crystal, symmetry, system, method, remark, transition level above valence band (0/-1) [eV]
SiO2, "P3221, trigonal", N substitutional on O, ML-hybrid DFT (HSE06), further charges may be stable, 3.7
C14H13IN2O3, "P-1, triclinic", Se substitutional on I, ML-r2SCAN with HSE06 band edges, further charges may be stable, 2.0